Neural-network predictions for materials that may not exist (not simulated directly)

Compound	Method	Remark	Static dielectric constant
Ge₁₆Te₂₉Se₅₅ glass	ML-r²SCAN	a learned potential made the glass	13.4
amorphous Zr90Al10 oxynitride with 23% N	ML-r²SCAN	a learned potential made the glass	25.5
amorphous Al60Te40 oxide	ML-r²SCAN	a learned potential made the glass	11.8
amorphous Te58Al24Hf18 oxide	ML-r²SCAN	a learned potential made the glass	14.9
amorphous Zn63Ga25Se12 oxide	ML-r²SCAN	a learned potential made the glass	12.1
amorphous Ti76S12Ta12 oxide	ML-r²SCAN	a learned potential made the glass	24.4
57.5TeO₂·14.9Al₂O₃·27.6GeO₂ glass	ML-r²SCAN	a learned potential made the glass	12.1
(In₂O₃)₀.₈₁(Ga₂O₃)₀.₁₃(Al₂O₃)₀.₀₆ glass	ML-r²SCAN	a learned potential made the glass	15.3